amorphous In0.8Al0.2O1.5 on 4H-SiC was studied in ML-r2SCAN with hybrid band edges (remark: a learned potential made the glass; this method failed a lab check), where its conduction band discontinuity (barrier for electrons) equals -1.85 eV.
Within ML-r2SCAN with hybrid band edges, the a-La₀.₇Si₀.₃O₁.₆₅/SiGe₃ insulator-semiconductor interface (remark: a learned potential made the glass; this method failed a lab check) is found to have a conduction band discontinuity (barrier for electrons) of 2.95 eV.